Machine-learning estimates, not calculations

* diamond cubic Si (Fd-3m), interstitial Co beside a Pd atom occupying a Si site: ML-HSE06 neutral binding energy 1.2 eV
* polar orthorhombic HfO2 (Pca21), In_Hf-F_i complex: surrogate HSE06 binding energy in the neutral charge state 0.96 eV
* cubic BAs, substitutional C on the B site as a nearest neighbour of a single Fe interstitial: surrogate HSE06 fixed-charge binding energy (q = 0) 0.81 eV
* wurtzite ZnO (P63mc), Li interstitial and the Na_i defect side by side: ML-estimated HSE06 binding energy (Fermi level at mid-gap) -0.35 eV
* rutile SnO2, Na_Sn substitution paired with Ta replacing a Sn atom: ML-estimated HSE06 binding energy (positive if they attract) (Fermi level at mid-gap) 1.67 eV
* wurtzite AlN, Si replacing an Al atom beside substitutional Mn on the Al sublattice: ML-predicted HSE06 fixed-charge binding energy for Mn_Al(+1) + Si_Al(+1) → Mn_Al–Si_Al(+2) -0.41 eV
* β-Ga2O3, As on Ga's site next to interstitial C: ML-estimated HSE06 pair binding energy for a Fermi level at mid-gap -0.71 eV
* MgO (Fm-3m), 1NN complex of Zr substituting for Mg with Na on the Mg sublattice: estimated HSE06 charge-neutral pair binding energy 5.8 eV
* α-quartz SiO2, Cu interstitial paired with a K atom at an interstitial site: ML-predicted HSE06 binding energy (attraction positive) for Cu_i(-1) + K_i(-1) → Cu_i–K_i(-2) 0.01 eV
* hexagonal La2O3, extra Mn atom between lattice sites paired with Mg substituting for La at nearest-neighbour distance: ML-HSE06 binding energy (positive if they attract) (Mg_La(0) + Mn_i(+5) → Mg_La–Mn_i(+5)) 1.48 eV
* h-BN (P63/mmc), C_N-K_i complex: estimated HSE06 equilibrium binding energy at the valence band's top 0.28 eV
* beta-Si3N4, nearest-neighbour pair of As occupying one N site and Hf on the Si sublattice: ML-estimated HSE06 binding energy (positive if they attract) (As_N(0) + Hf_Si(0) → As_N–Hf_Si(0)) -0.11 eV
* α-Al2O3, Ca_Al-Ni_i complex: ML-predicted HSE06 binding energy at E_F = the conduction band's bottom 0.09 eV
* 4H-SiC, first-neighbour pair formed by a single Bi atom replacing Si and a single Ti atom replacing Si: ML-estimated HSE06 binding energy associated with Bi_Si(+1) + Ti_Si(0) → Bi_Si–Ti_Si(+1) 0.08 eV
* zinc-blende InP (F-43m), Al on In's site next to interstitial vanadium (V, which isn't a vacancy): ML-HSE binding energy of the complex (> 0 is attractive) for Al_{In}^0 + vanadium_{i}^2+ ⇌ (Al_{In}–vanadium_{i})^2+ 0.16 eV
* monoclinic ZrO2, first-neighbour pair formed by the Ga-on-Zr substitution and As at a site normally held by Zr: estimated HSE06 neutral complex dissociation energy 3.21 eV